crystal  theory  remark  ideal work of separation [J m-2]
Fm-3m MgO(100) on R-3m RbTbSe2(10-14)  ML-r²SCAN+rVV10  this method failed a lab check  0.47
Pm-3m TmTl(111) with an Im-3m Cr(100) overlayer  ML-r²SCAN+rVV10  this method failed a lab check  2.23
I4mm BaSrTi2O6(100) [perovskite (110)] with a P21/m Bi2In4S9(101) overlayer  ML-r²SCAN+rVV10  this method failed a lab check  0.62
P-3m1 ThCu2P2(0001) with a C2/m In2Ge2O7(110) overlayer  ML-r²SCAN+rVV10  this method failed a lab check  0.91
Fm-3m Co2MnGe(110) with a C2/c Nb2O5(100) overlayer  ML-r²SCAN+rVV10  this method failed a lab check  1.48
Cmcm LaRh(010) with a P-6m2 NbN(10-10) overlayer  ML-r²SCAN+rVV10  this method failed a lab check  2.09
I4/mmm MoSi2(001) with a Cmcm V2B3(111) overlayer  ML-r²SCAN+rVV10  this method failed a lab check  3.47
Pa-3 PdSb2(111) with a F-43m ZnTe(110) overlayer  ML-r²SCAN+rVV10  this method failed a lab check  1.03
P42/nmc ZrO2(001) with a Fm-3m NaI(100) overlayer  ML-r²SCAN+rVV10  this method failed a lab check  0.40
Pnma TlAgTe(100) on Fm-3m Mg2Ge(111)  ML-r²SCAN+rVV10  this method failed a lab check  0.77
P4mm BaTiO3(100) with a R-3m Ba3P2O8(0001) overlayer  ML-r²SCAN+rVV10  this method failed a lab check  0.84
P6/mmm YCu5(0001) with a Fm-3m NiSi2(111) overlayer  ML-r²SCAN+rVV10  this method failed a lab check  2.95
P63/mmc Ti2AlC(0001) with a P4/nmm PaAs2(001) overlayer  ML-r²SCAN+rVV10  this method failed a lab check  3.63
C2/c Nb2O5(100) with a Fm-3m Ca(111) overlayer  ML-r²SCAN+rVV10  this method failed a lab check  3.10
I4/mcm TlInTe2(100) with an Ia-3 La2O3(110) overlayer  ML-r²SCAN+rVV10  this method failed a lab check  0.40
Cm AlGa3N4(010) [wurtzite (11-20)] with a Fm-3m ScSb(100) overlayer  ML-r²SCAN+rVV10  this method failed a lab check  1.15